Output of a DFT surrogate for real and hypothetical materials (not calculations)

ZnHf2Zr3Ta2O16 in P2_1, neutral V_O center, O-rich conditions / ML-r2SCAN / formation energy before relaxation 6.3 eV
Ti5BiSbTe in I4/mmm / ML-r2SCAN / ρλ product along the least favorable axis 48.2 ×10⁻¹⁶ Ω m²
Mg6CoIr5 in Cmmm / ML-r2SCAN / −ε1/ε2 at 633 nm 0.56
Li3ScAl8 in R3m / ML-r2SCAN / unscreened Drude plasma energy 4.87 eV
Mn3CrAu4Br16 in Cc / ML-r2SCAN+rVV10 / SOC-corrected cohesive energy 2.75 eV per atom
CsTaO3 in P-1 / ML-HSE06 / optical refractive index 1.77
ordered SnTe0.5Se0.5 in R-3m / ML-r2SCAN+rVV10 / solar absorptance αs (opaque) 33.6 %
K3RbCaPuMnCl12 in P-1 / ML-r2SCAN+rVV10 shifted to the HSE06 gap / limiting efficiency of a 0.5-micrometre-thick solar cell based on the direct absorption spectrum 11.7 %
Ba2Cu3Ga2 in Cmcm / ML-r2SCAN / average interband contribution to Im(ε) in the 800–2500 nm range 32.8
La2Ga2CuGe3 in Amm2 / ML-r2SCAN / imaginary part of the dielectric constant due to interband transitions at 3 eV 16.2
Ba3Al(BO3)3 in R-3, at a temperature of 300 K / ML-r2SCAN / percentage contribution of tunneling to thermal conductivity 9.8
ZrPdZn2 in P4/mmm / ML-r2SCAN / optical dielectric constant (imaginary part, 633 nm) 12.8